These calculated values have been blurred a little, so none is exact

alpha-Al2O3, Hf on Al's site next to Mg on Al's site by approximate HSE06 -> E(0/-1) − E_VBM 6.96 eV